| Formula | Space group | Theory | Lead of parallel spins over the best other order [meV per magnetic atom] |
|---|---|---|---|
| CrMn3 | Fm-3m | ML-r²SCAN | -281 |
| TaMnSi2 | Pbam | ML-r²SCAN | -28 |